# Surrogate-model predictions for materials that may not exist (not calculations)

We ran ML-HSE06 on Ba3GeS4 (Pmmm) and found that its predicted E<sub>g</sub> is 2.05 eV.